Estimates for ideal, clean interfaces

ML-predicted r²SCAN+rVV10 run on TiC(100)/ZrIr3(100) finished: work per unit area to separate the interface into two free surfaces = 4.01 J/m2